| compound | space group | system | method | remark | result |
|---|---|---|---|---|---|
| melt-quenched amorphous SrO-HfO2-Ta2O5 (47.1 mol% HfO2 and 4.7 mol% Ta2O5, balance SrO) | - | - | ML-r2SCAN+rVV10 | a learned potential made the glass | formation energy -3.5 eV/atom |
| YScMn2B3 | I4/mmm | - | ML-r²SCAN | - | plasma frequency 2.7 eV |
| BeSiN2 | I-42d | Mn on Si's site | ML-r2SCAN with HSE06 band edges | further charges may be stable | transition level above valence band (0/-1) 2.9 eV |
| crystalline W3MoN4 on top of amorphous HfSiO4 | - | - | ML-r²SCAN | a learned potential made the glass | unrelaxed work of separation 0.9 J/m² |